Surrogate-model predictions

According to ML-predicted HSE06, the lanthanum-manganese pair (La_Al–Mn_i) in α-aluminium oxide has a binding energy (positive if they attract) (Fermi level at the valence band's top) of -0.88 eV.